Surrogate-model predictions

{"formula": "cubic LaPd3 (100)/simple cubic Po (100)", "xc": "ML-r2SCAN+rVV10", "work of separation [J/m2]": 1.88}
{"formula": "cubic ZrO2 (111)/cubic PbSe (100)", "xc": "ML-r2SCAN+rVV10", "work of separation [J/m2]": 0.51}
{"formula": "orthorhombic YGe (010)/rhombohedral Ca2AsI (0001)", "xc": "ML-r2SCAN+rVV10", "remark": "this method failed a lab check: work of separation", "work of separation [J/m2]": 0.48}
{"formula": "cubic YZn (100)/rhombohedral TlSbTe2 (11-20)", "xc": "ML-r2SCAN+rVV10", "remark": "this method failed a lab check: work of separation", "work of separation [J/m2]": 2.26}